- Fm-3m Pt(111) on P63/mmc CaIn2P2(0001), fit 2: ML-r²SCAN+rVV10 (remark: this method failed a lab check) ideal work of separation 3.1 J/m2
- Fm-3m Ca(111) on P42/mnm TaO2(100): ML-r²SCAN+rVV10 (remark: this method failed a lab check) ideal work of separation 2.0 J/m2
- I41/amd YSi2(001) on I4/mcm RbN3(001): ML-r²SCAN+rVV10 (remark: this method failed a lab check) ideal work of separation 0.5 J/m2
- I-4 ZnAl2Se4(100) on Fm-3m Al(111): ML-r²SCAN+rVV10 (remark: this method failed a lab check) ideal work of separation 0.7 J/m2
- TiSi2-type RuAl₂(111)/cubic lanthanum(110) stack: ML-r²SCAN+rVV10 (remark: this method failed a lab check) ideal work of separation 2.6 J/m2
- cubic magnesium stannide (111)/cubic manganese sulfide (100) stack: ML-r²SCAN+rVV10 (remark: this method failed a lab check) ideal work of separation 0.7 J/m2
- Cmcm TiSi2(021) on R-3m RbLaO2(10-14): ML-r²SCAN+rVV10 (remark: this method failed a lab check) ideal work of separation 1.0 J/m2
- R-3m Bi(0001) on Fm-3m Rb2TeCl6(100): ML-r²SCAN+rVV10 (remark: this method failed a lab check) ideal work of separation 0.2 J/m2